ML estimates (not simulated directly).

ML-r2SCAN+rVV10 predicts that MnAuAs [No. 148] (remark: without LO-TO splitting) has a highest optical phonon frequency at Γ of 205 cm^-1.
ML-r2SCAN predicts that YSn3/4H-SiC(0001) has an interfacial energy per unit area (γ_int) of 1.19 J m-2.
ML-r2SCAN gives a Ru3Y electrode on a-ZrO2 (remark: a learned potential made the glass) an unrelaxed interfacial separation energy per unit area of 3.35 J m-2.
ML-r2SCAN+rVV10 with HSE06 band edges predicts that Pnma BaCeO3(010)/P6_3mc ZnS(10-10) [4H polytype] has a valence-band offset (film minus the substrate) of -0.68 eV.
ML-r2SCAN+rVV10 with HSE06 band edges predicts that 1L PtTe2/Re(10-10) (remark: this method failed a lab check) has an electron injection barrier of 1.15 eV.
ML-r2SCAN gives the point defect V_Ni (q = 0) in Ni6SiAs [No. 63] (Ni-rich) an energy of formation of 0.57 eV.
ML-r2SCAN gives a Mg6GeTe8(130) slab [No. 63] an E_surf of 0.25 J m-2.
ML-r2SCAN gives YZnNiPd6 [Cmmm] a K_0 of 151 GPa.
an ML model of the study of adsorption in HSE06 (starting from r2SCAN's structures) gives a ZrAu2(103) slab [No. 139] an E_ads(C) from HSE06 of 2.82 eV.
ML-HSE06 predicts that Li2BaPH [No. 63] has a formation energy from the elements of -0.79 eV per atom.
ML-HSE06+SOC gives GaAsSb (Sb content 31.25%)/AlAs (substrate: GaAs(001)) (remark: this method failed a lab check) a conduction-band offset (second layer minus the first layer) of -0.01 eV.
ML-r2SCAN predicts that Sr2AgPt2 [No. 72] has a plasma energy ħω_p of 3.24 eV.
ML-r2SCAN and r2SCAN+rVV10 predicts that Ba3ScP3 [No. 62] has an ε_∞ of 7.53.
ML-r2SCAN with HSE06 band edges gives MnSi/AlGaN2(10-10) (remark: this method failed a lab check) an electron injection barrier of 1.65 eV.
ML-HSE06 gives the point defect N_Se in CsAuSnSe3 [No. 12] (remark: further charges may be stable) an E(0/−) - E_VBM of 0.98 eV.
ML-r2SCAN with HSE06's shift gives glassy Zr27.1Y10O50.3N12.6 (remark: a learned potential made the glass; this method failed a lab check) a predicted E_g (Tauc) of 3.65 eV.